{"compound": "α-SeO₂(100) with a cubic GaAs(100) overlayer", "method": "ML-r²SCAN+rVV10", "remark": "this method failed a lab check", "interface separation energy [J m-2]": 0.70}
{"compound": "cubic CaO(100) with a hexagonal LiO(0001) overlayer", "method": "ML-r²SCAN+rVV10", "remark": "this method failed a lab check", "interface separation energy [J m-2]": 0.84}